ML estimates:

ML-r2SCAN+rVV10 with HSE06 band edges gives CaH2(011) [Pnma] grown on PtS(110) [P42/mmc] a valence offset (film less substrate) of -1.5 eV.
ML-r2SCAN+rVV10 with HSE06 band edges predicts that CaF2(111) [Fm-3m] grown on BaAgSb(10-10) [P63/mmc] has a valence offset (film less substrate) of -6.6 eV.
ML-r2SCAN+rVV10 with HSE06 band edges predicts that AlP(110) [F-43m] grown on ZrO2(111) [P21/c] has a valence offset (film less substrate) of 2.6 eV.
ML-r2SCAN+rVV10 with HSE06 band edges predicts that RbLuO2(0001) [R-3m] grown on Ca4Sb2O(001) [I4/mmm] has a valence offset (film less substrate) of 0.8 eV.
ML-r2SCAN+rVV10 with HSE06 band edges predicts that RbF(100) [Fm-3m] grown on AgCd2GaS4(110) [Pmn21] has a valence offset (film less substrate) of -2.7 eV.
ML-r2SCAN+rVV10 with HSE06 band edges gives SrTe(100) [Fm-3m] grown on Cs2Se3(110) [Cmc21] a valence offset (film less substrate) of 0.2 eV.
ML-r2SCAN+rVV10 with HSE06 band edges predicts that CdSe(111)A [F-43m] grown on BaCu2S2(101) [Pnma] has a valence offset (film less substrate) of -0.7 eV.
ML-r2SCAN+rVV10 with HSE06 band edges predicts that F-43m ZnS(100) on I4/mcm SrS2(112) has a valence offset (film less substrate) of -0.9 eV.
ML-r2SCAN+rVV10 with HSE06 band edges gives KrF2(112) [I4/mmm] grown on BaCeO3(010) [Pnma] a valence offset (film less substrate) of -2.2 eV.
ML-r2SCAN+rVV10 with HSE06 band edges gives HfZrO4(001) [P21] [ferroelectric hafnia (100)] grown on NaNO3(10-14) [R-3c] a valence offset (film less substrate) of 0.5 eV.
ML-r2SCAN+rVV10 with HSE06 band edges predicts that La2Si2O7(011) [P21/c] grown on MgB9N(0001) [R-3m] has a valence offset (film less substrate) of -2.7 eV.
ML-r2SCAN+rVV10 with HSE06 band edges gives SrO(100) [Fm-3m] grown on AlInAs2(001) [P-4m2] [zincblende (100)] a valence offset (film less substrate) of -2.2 eV.
ML-r2SCAN+rVV10 with HSE06 band edges predicts that F-43m AlSb(110) on Fm-3m LiBr(100) has a valence offset (film less substrate) of 3.0 eV.
ML-r2SCAN+rVV10 with HSE06 band edges predicts that Cm ScAl3N4(010) [wurtzite (11-20)] on P-4m2 AlInAs2(100) [zincblende (110)] has a valence offset (film less substrate) of -2.0 eV.
ML-r2SCAN+rVV10 with HSE06 band edges gives ZrO2(111) [P21/c] grown on La2O3(110) [Ia-3] a valence offset (film less substrate) of -0.6 eV.
ML-r2SCAN+rVV10 with HSE06 band edges predicts that ZnTiO3(0001) [R-3] grown on RhF3(10-14) [R-3c] has a valence offset (film less substrate) of -0.6 eV.